Machine-learning estimates, not calculations

ML-estimated HSE06 gives interstitial Mn next to interstitial O in CaF2 (Fm-3m) a pairing energy for (Mn_i-O_i)[-] formed from Mn_i[+] + O_i[2-] (> 0 is attractive) of 1.55 eV.
surrogate r2SCAN predicts that diffusion of Ta-site B via Ta vacancies in WC-type tantalum nitride has a migration barrier of 3.36 eV.
ML-estimated HSE06 gives a defect pair of B substituting for Si and Mg substituting for Zr in zircon (ZrSiO4) (remark: shallow levels aren't counted) an acceptor level (0/-) above Ev of 1.05 eV.
ML-estimated HSE06 gives a defect pair of Sn substituting for Al and a vacant O site in alpha-alumina (remark: shallow levels aren't counted) a donor level (+/0) above Ev of 5.61 eV.